Estimates, from a fitted model

For each compound: ML-estimated band gap energy [eV]; ML-estimated thermal conductivity λ [W/(cm K)]
Na5SnP1.2As1.8: 1.04 0.0117
Cs4Ge(PTe3)4: 1.07 0.00491
Sm(GaS2)3: 2.65 0.0111
KYSe2: 3.27 0.0320
CeO2N0.004Tl0.0002: 3.27 0.111
La4N2Se3: 1.93 0.0228
Cu1.3Al0.9Se1.7: 2.45 0.0186
NaSc3P2S10 [I41/a]: 2.49 0.0168